| compound | symmetry | method | mean atomic volume [A^3/atom] |
|---|---|---|---|
| orthorhombic YPtSn2 | No. 63 | ML-r²SCAN | 23.4 |